{"formula": "monoclinic AuSbS₂", "sg": "P2₁/c", "xc": "ML-r²SCAN+rVV10", "vibrational zero-point energy [meV per atom]": 31}
{"formula": "ZnGaAsS", "sg": "I4/m", "xc": "ML-r²SCAN+rVV10", "vibrational zero-point energy [meV per atom]": 36}
{"formula": "cubic Bi₆Sr₃Se₈S₄", "sg": "Fm3̄m", "xc": "ML-r²SCAN+rVV10", "vibrational zero-point energy [meV per atom]": 22}
{"formula": "triclinic CuLu₂Ge₄O₁₂", "sg": "P1̄", "xc": "ML-r²SCAN", "vibrational zero-point energy [meV per atom]": 72}
{"formula": "monoclinic Zr₂O₂SeS", "sg": "P2₁", "xc": "ML-r²SCAN", "vibrational zero-point energy [meV per atom]": 52}
{"formula": "monoclinic CaO₂Cs", "sg": "P2₁/c", "xc": "ML-r²SCAN+U", "vibrational zero-point energy [meV per atom]": 43}
{"formula": "triclinic Re₂O₄I₅", "sg": "P1", "xc": "ML-r²SCAN+rVV10", "vibrational zero-point energy [meV per atom]": 44}
{"formula": "orthorhombic SnKAsS₅", "sg": "Pbam", "xc": "ML-r²SCAN+rVV10", "vibrational zero-point energy [meV per atom]": 37}
{"formula": "orthorhombic VO₃I", "sg": "P2₁2₁2₁", "xc": "ML-r²SCAN+rVV10", "vibrational zero-point energy [meV per atom]": 66}
{"formula": "rhombohedral Mn₃CdO₇", "sg": "R3̄", "xc": "ML-r²SCAN+U", "vibrational zero-point energy [meV per atom]": 77}
{"formula": "rhombohedral Pd₃Cr₂Ti₂Li₂O₉", "sg": "R3̄", "xc": "ML-r²SCAN+U", "vibrational zero-point energy [meV per atom]": 67}
{"formula": "monoclinic SnAsO₃", "sg": "P2₁/c", "xc": "ML-r²SCAN+U", "vibrational zero-point energy [meV per atom]": 61}
{"formula": "Ba2Cu(AsO4)2", "sg": "C2/m", "xc": "ML-r²SCAN", "vibrational zero-point energy [meV per atom]": 65}
{"formula": "rhombohedral ordered SrSe₀.₅S₀.₅", "sg": "R3̄m", "xc": "ML-r²SCAN", "vibrational zero-point energy [meV per atom]": 26}
{"formula": "triclinic GaV₄Nb₂Sr₄O₁₆", "sg": "P1̄", "xc": "ML-r²SCAN+U", "vibrational zero-point energy [meV per atom]": 62}
{"formula": "orthorhombic Sc₃Ca₄N₄OF₃", "sg": "Pnma", "xc": "ML-r²SCAN", "vibrational zero-point energy [meV per atom]": 57}